Machine-learning estimates, not calculations

ML-predicted r2SCAN+rVV10 predicts that CsPbF₃(110) on an AgBr(100) substrate has a W_sep of 0.37 J/m^2.